Surrogate-model predictions

Within ML-estimated r2SCAN+rVV10, Fm-3m LaSb(100) on P4/mmm CuAu(110) is found to have a W_sep of 1.74 J m-2.

F-43m CuBr(110) on R3c BiAlO3(11-20) was studied in ML-estimated r2SCAN+rVV10, where its W_sep equals 0.77 J m-2.